Estimates, from a fitted model

For each compound: ML-estimated cell parameter c [Å]; ML-estimated bulk modulus [gigapascals]
LaFe3Bi4O12 (R32) 13.2 104
ZrNb6Sn6 intermetallic (P6/mmm, No. 191) 8.6 133
Sr2YO3FeP (P4/nmm, No. 129) 13.5 93
K7O2F3 (I4/mmm, No. 139) 12.9 28.2
Rb1.66Fe1.6Ti6.4O16 (I4/m) 7.4 126